Rough figures, taken from calculations and perturbed at random

Formula  Space group  Case  Method  Remark  Result
diamond-cubic Ge  -  C replacing a Ge atom next to a vacant Ge site  approximate HSE06  -  binding energy (positive if they attract) (Fermi level at mid-gap) -0.12 eV
β-Ga2O3  -  vacant O site beside Al at a Ga site  approximate HSE06  Al_Ga–v_O(+2) has rearranged away from the named sites  E_C − ε(+2/0) 1.39 eV
α-quartz SiO2  -  C on O's site next to Zr on Si's site  approximate HSE06  C_O–Zr_Si(+2) may not be converged  binding energy of the pair in charge state +2 1.21 eV
hexagonal La2O3  -  single Hf atom replacing La with the O vacancy as its nearest neighbour  approximate HSE06  -  transition level above valence band (+2/+1) 4.39 eV
alpha-Al2O3  R-3c  F_O-V_Al complex  approximate HSE06  the host may rearrange around F_O–v_Al(+1)  +1/0 level, VBM-referenced 1.15 eV
4H-SiC  -  nearest-neighbor pair of a H atom at an interstitial site and a H interstitial  approximate HSE06  -  0/-2 level, VBM-referenced 3.08 eV
monoclinic ZrO2  P21/c  C_O-V_O complex  approximate HSE06  C_O–v_O(+8) is lower with its parts further apart; the host may rearrange around C_O–v_O(+8); C_O–v_O(+8) may not be converged; C_O(+6) may not be converged  fixed-charge binding energy for C_O(+6) + v_O(+2) → C_O–v_O(+8) -2.19 eV
bixbyite In2O3  -  1NN complex of C occupying one O site with Mg on the In sublattice  approximate HSE06  C_O–Mg_In(+3) has rearranged away from the named sites; the host may rearrange around C_O(+4)  binding energy of the complex formed via C_O(+4) + Mg_In(-1) → C_O–Mg_In(+3) 2.03 eV
diamond  -  nearest-neighbour configuration of Be on the C sublattice and Sn at a site normally held by C  approximate HSE06  -  defect-pair binding energy for Be_C(-1) + Sn_C(0) → Be_C–Sn_C(-1) 1.81 eV
β-Si3N4  -  complex of substitutional Si on the N site and substitutional B on the Si site at nearest-neighbour separation  approximate HSE06  B_Si–Si_N can rearrange into a lower defect  binding energy of the +1 complex 2.83 eV
wurtzite GaN  -  Al_Ga-Fe_Ga complex  approximate HSE06  -  association energy for Al_Ga(0) + Fe_Ga(-1) → Al_Ga–Fe_Ga(-1) -0.38 eV
m-HfO2  -  complex of indium substituting for hafnium and a Ta_Hf substitution  approximate HSE06  -  binding energy of the 0 complex 0.37 eV
bulk hexagonal BN  -  nitrogen substituting for boron paired with a boron vacancy  approximate HSE06  -  E(-1/-2) − E_VBM 3.84 eV
zinc-blende GaAs  -  complex of substitutional beryllium on the gallium sublattice and substitutional oxygen on the arsenic sublattice  approximate HSE06  the host may rearrange around Be_Ga–O_As(-2); the host may rearrange around O_As(-1)  defect-pair binding energy for Be_Ga(-1) + O_As(-1) → Be_Ga–O_As(-2) -0.04 eV
2H-AlN  -  vacancy on the aluminum site beside calcium substituting for aluminum  approximate HSE06  Ca_Al–v_Al(-4) may not be converged; Ca_Al–v_Al can rearrange into a lower defect; v_Al can rearrange into a lower defect  binding energy (positive if they attract) (Fermi level at the conduction band's bottom) -0.6 eV
rutile (TiO2)  -  1NN complex of Mg at a site normally held by Ti with the Al_Ti substitutional defect  approximate HSE06  sensitive to the host's soft mode; the host may rearrange around Al_Ti–Mg_Ti(+1)  transition level for +1/0 relative to the VBM 0.84 eV
Hf0.5Zr0.5O2 in hafnia's polar orthorhombic form, with Hf and Zr in alternate (001) planes  -  C_O substitution  approximate HSE06  the host may rearrange around C_O(+6); C_O(+6) may not be converged; the host may rearrange around C_O(+4)  transition level above valence band (+6/+4) 2.58 eV
bixbyite Y2O3  -  germanium replacing an yttrium atom  approximate HSE06  -  +1/-1 charge-state transition energy above the VBM 3.49 eV
cubic ZnTe  -  Zn vacancy beside N at a Te site  approximate HSE06  N_Te–v_Zn can rearrange into a lower defect  binding energy (positive if they attract) (N_Te(-1) + v_Zn(-2) → N_Te–v_Zn(-3)) -1.52 eV
2H-MoS2  -  substitutional fluorine on the sulfur sublattice  approximate HSE06  -  +1/0 thermodynamic level (from VBM) -0.04 eV
wurtzite ZnO  P63mc  Cl replacing an O atom next to Si at a Zn site  approximate HSE06  -  binding energy (Fermi level at the valence band's top) -1.22 eV
bulk 2H-WSe2  -  vacancy of Se next to a vacancy of W  approximate HSE06  -  energy released by the reaction v_Se(0) + v_W(0) → v_Se–v_W(0) 2.48 eV
quartz-type GeO2  -  1NN complex of N substituting for O with Y substituting for Ge  approximate HSE06  N_O–Y_Ge can rearrange into a lower defect; the host may rearrange around N_O–Y_Ge(+2); the host may rearrange around N_O(+2); Y_Ge can rearrange into a lower defect  complex binding energy, N_O(+2) + Y_Ge(0) → N_O–Y_Ge(+2) 3.63 eV
HfSiO4  -  interstitial Cu carrying total charge +1, zircon-type  approximate r2SCAN  -  diffusion barrier (along [0 0 1]) 0.16 eV